Surrogate-model predictions.

Gd9Y3Zn2In3Ga3Ag (P3m1) | ML-r²SCAN | longitudinal sound speed: 3.67 km/s
V2MnSi (P4/mmm) | ML-r²SCAN | log moment slope with log volume: 3.44
Ga4Ag3Au2 (#12) | ML-r²SCAN | interband ε2 (1.25 eV): 41.4
MoO(N2O7) (C2/m) | ML-r2SCAN+rVV10 shifted to the HSE06 gap | birefringence at 589 nm: 0.27